| compound | space group | theory | B_0 [GPa] |
|---|---|---|---|
| trigonal Ti₃Ag₈Hg₄GeO₁₆ | P3₁, no. 144 | ML-r2SCAN+U | 90 |
| cubic Ga₆CoPd | Pm-3, no. 200 | ML-DFT-r2SCAN | 107 |
| Ac2Pr3Mg2Ga5Cu3 | P-62m | ML-DFT-r2SCAN | 61 |
| Be2V8ZnBi6W4 | Cm | ML-DFT-r2SCAN | 85 |
| C4H6CdO2S4 | C2/c | ML-r2SCAN+rVV10 | 15.3 |
| rhombohedral Sc₃Ru₄In | R-3m, no. 166 | ML-DFT-r2SCAN | 160 |
| orthorhombic W₁₆Mo₁₅Sb | Immm, no. 71 | ML-DFT-r2SCAN | 292 |
| trigonal Na₂Ca₅Si₄S₈ | P-3m1, no. 164 | ML-r2SCAN+rVV10 | 56 |
| orthorhombic La₂Cu₂Ca | Immm, no. 71 | ML-r2SCAN+rVV10 | 41.7 |
| monoclinic CaMnZnP₂ | P2₁/c, no. 14 | ML-r2SCAN+rVV10 | 70 |
| rhombohedral LaAuO₂ | R-3m, no. 166 | ML-DFT-r2SCAN | 102 |
| orthorhombic Li₃AgS₂ | Ibam, no. 72 | ML-r2SCAN+rVV10 | 43.1 |
| Na4Al2InGa3O11 | P2/m | ML-DFT-r2SCAN | 144 |
| tetragonal ordered Sr₀.₂₅Ca₀.₇₅Se | P4/mmm, no. 123 | ML-DFT-r2SCAN | 50.2 |
| monoclinic Mo₃GaSi₅ | P2, no. 3 | ML-DFT-r2SCAN | 213 |
| monoclinic Pd₇As₂Se₂ | C2/m, no. 12 | ML-r2SCAN+rVV10 | 123 |